# Predictions of a model fitted to DFT for known or invented materials

## KCl(100)/BaHfN2(001)
ML-r2SCAN+rVV10 with HSE06 band edges results
VBM of KCl relative to BaHfN2: -4.11 eV